Predictions of a model fitted to DFT for known or invented materials (not simulated directly).

[ML-r2SCAN] ErMg2In in P4/mmm: formation energy per atom = -0.31 eV per atom